Machine-learning estimates, not calculations

1. P63/mmc Re(10-10) on Fm-3m ThGe(100): ML-predicted r²SCAN+rVV10 work per unit area to separate the interface into two free surfaces 3.78 J m-2
2. P4/mmm FePt(001) on F-43m ZnS(110): ML-predicted r²SCAN+rVV10 (remark: this method failed a lab check: work of separation) work per unit area to separate the interface into two free surfaces 1.87 J m-2